Estimated by a model fitted to DFT

Task: estimate the ML-estimated HSE result for the complex formed by interstitial C and a C substitutional on La in rhombohedral LaAlO$_{3}$.
Answer: binding energy (energy cost of separating the pair) for $\mathrm{C_{La}}$′ + $\mathrm{C_{i}}$′ ⇌ ($\mathrm{C_{La}}$–$\mathrm{C_{i}}$)′′ 3.85 eV

Task: estimate the estimated HSE result for the complex formed by an As vacancy defect and a Re substitutional on Ga in GaAs (remark: shallow levels aren't counted).
Answer: (+/2+) charge transition level above the VBM 0.09 eV

Task: estimate the estimated HSE result for the complex formed by interstitial Co and a vanadium substitutional on Si in 4H-SiC (remark: shallow levels aren't counted).
Answer: (0/+) charge transition level above the VBM 1.44 eV

Task: estimate the ML-predicted HSE result for Au on Si's site next to In on Ge's site in zinc-blende SiGe (F-43m) (an ordered alloy) (remark: shallow levels aren't counted).
Answer: acceptor ionization energy (-/0) 0.18 eV

Q: What does surrogate HSE give for Sn on Zr's site next to interstitial H in ZrSiO4 (I41/amd)?
A: The binding energy (energy cost of separating the pair) for Fermi energy at the valence band edge is -0.07 eV.

Task: estimate the ML-HSE result for the complex formed by interstitial Li and an O vacancy defect in corundum (Al$_{2}$O$_{3}$) (remark: shallow levels aren't counted).
Answer: (3-/-) charge transition level above the VBM 8.09 eV

Q: What does ML-predicted HSE give for the complex formed by a Si substitutional on Hf and a Ni substitutional on Hf in o-HfO$_{2}$ (#29)?
A: The binding energy (energy cost of separating the pair) for Fermi level at the host's own trapped hole's level is 0.53 eV.

Task: estimate the ML-HSE result for the complex formed by interstitial N and interstitial Be in HfZrO$_{4}$ (#7) (compositionally ordered alloy).
Answer: binding energy (energy cost of separating the pair) for $\mathrm{Be_{i}}$′′ + $\mathrm{N_{i}}$′ ⇌ ($\mathrm{Be_{i}}$–$\mathrm{N_{i}}$)′′′ 0.46 eV